Q: What does ML-r²SCAN+rVV10 give for BaIn3NTe4 in P1, No. 1?
A: The estimated least direct gap slope with log volume is -0.13 eV.

Q: What does ML-r²SCAN give for SrMg30AlO32 in C2/m?
A: The total infrared intensity is 32365 km/mol.

Q: What does ML-r²SCAN give for Y8P3OSe4 in R-3m, No. 166?
A: The permittivity at 633 nm (ε2) is 3.2.

Q: What does ML-r²SCAN give for GaScS3 in Pnma, No. 62?
A: The electron mass (along c) is 3.9 m_e.

Task: estimate the ML-GGA-PBEsol result for Zr5SbP2 in P-3m1, No. 164.
Answer: magnetic moment 0.000 μB/atom

Task: estimate the ML-r²SCAN result for CaAg4 in P4/mbm.
Answer: Young's modulus 46.3 GPa

Q: What does ML-r²SCAN and r²SCAN+rVV10 give for Ca2HgAs2 in Cmc2_1, No. 36?
A: The birefringence is 0.111.

Task: estimate the ML-r²SCAN result for YMg3Ga13Ir in P4/mmm, No. 123.
Answer: lowest plasma frequency 4.70 eV